Estimates, from a fitted model

Columns: ML-estimated Debye temperature [kelvin]; ML-estimated shear modulus [gigapascals]
AlPNi2 | 412 66
Na0.52Ca0.48Cu3Ru4O12 | 526 80
SnFe2Pr2 (Immm) | 227 28
Gd6.67P1.46Sb0.54 | 204 31
CdSiSb2 | 223 25
Pr0.98Sb0.729Bi0.081Te1.21 | 213 31
Mo4B20Sb | 839 190
Pt7Ta3 | 278 100
TlAu2 | 131 19
Ba0.56Sr0.44Pb3 | 128 17
Mn18Nb3Ga3Sn19 | 320 51
Ir2NbSi2 | 297 90
In12Ru4La (Im-3) | 249 48
Ga2SiO5 (Pnnm) | 609 75
Au2PdDy | 202 39
Mn2.95Ga0.3Si0.7 | 468 78